- Na₆(GaO₄)(GaO₃) [P1̄], (102̄) surface plane: ML-r2SCAN E_vac − E_VBM 3.93 eV
- (112̄1)-oriented Ba₂Sr₂CuAsS₃ surface [P6₃/mmc]: ML-r2SCAN E_vac − E_VBM 2.96 eV
- (112̄)-oriented TlCrP₂O₇ surface [P2₁/c]: ML-r²SCAN+U E_vac − E_VBM 6.55 eV
- MgBe4S5 [I-4], (210) surface: ML-r²SCAN+rVV10 E_vac − E_VBM 6.65 eV
- (101̄4)-oriented Ca₃CdZnAs₂S₂ surface [R3̄m]: ML-r²SCAN+rVV10 E_vac − E_VBM 3.96 eV
- (110)-oriented SrTiN₂ surface [I4̄2d]: ML-r²SCAN+rVV10 E_vac − E_VBM 3.55 eV
- RhPO4 [Cmcm], (112) surface: ML-r2SCAN E_vac − E_VBM 6.81 eV
- (110)-oriented CsAlCl₃ surface [Fm3̄m]: ML-r²SCAN+rVV10 E_vac − E_VBM 5.65 eV
- (010)-oriented GeNCl surface [Pca2₁]: ML-r2SCAN E_vac − E_VBM 8.03 eV
- (401̄)-oriented La₂NiTe₂ surface [Cm]: ML-r2SCAN E_vac − E_VBM 3.63 eV
- (110)-oriented MnAs₂O₄ surface [P4₂/mbc]: ML-r²SCAN+U+rVV10 E_vac − E_VBM 5.41 eV
- (0001)-oriented Ni₃TeO₆ surface [R3̄]: ML-r²SCAN+U E_vac − E_VBM 5.91 eV
- Cs2Bi2V2CrO12 [Cc], (010) surface: ML-r2SCAN E_vac − E_VBM 5.99 eV
- (001)-oriented ScSbO₄ surface [P1̄]: ML-r2SCAN E_vac − E_VBM 7.04 eV
- CoSc2TiO6 [R3], (10-17) surface: ML-r2SCAN E_vac − E_VBM 5.01 eV
- (011̄1)-oriented BaCa₂Sb₂ surface [P3̄m1]: ML-r2SCAN E_vac − E_VBM 3.73 eV
- Sr2ZnSb2 [C2/m], (20-1) surface: ML-r²SCAN+rVV10 E_vac − E_VBM 3.07 eV
- (110)-oriented NaSi₃As₃ surface [Cmc2₁]: ML-r2SCAN E_vac − E_VBM 4.58 eV
- (0001)-oriented InGa₃Co₂O₉ surface [R3̄]: ML-r2SCAN E_vac − E_VBM 5.94 eV
- (021)-oriented Sr₂Ca₃As₄ surface [P2₁/c]: ML-r²SCAN+rVV10 E_vac − E_VBM 3.16 eV
- (130)-oriented CrHfTiO₇ surface [Pbcm]: ML-r²SCAN+rVV10 E_vac − E_VBM 7.80 eV
- (010)-oriented C₁₀H₂₀N₂O₃ surface [P1]: ML-r²SCAN+rVV10 E_vac − E_VBM 5.42 eV
- (001)-oriented Rb₄BaV₂In₂F₂₀ surface [C2/m]: ML-r2SCAN E_vac − E_VBM 4.98 eV
- (100)-oriented Nd₂AlTiS₅N surface [P2₁/m]: ML-r²SCAN+rVV10 (remark: 4f levels left out) E_vac − E_VBM 6.02 eV